compound; symmetry; functional; result
LaCeBr5; P21/m; ML-r2SCAN+U+rVV10; zero-point vibrational energy 19.3 meV/atom
protactinium tetrachloride; I4_1/amd, #141; ML-r2SCAN+rVV10; elastic stiffness constant C66 18.9 GPa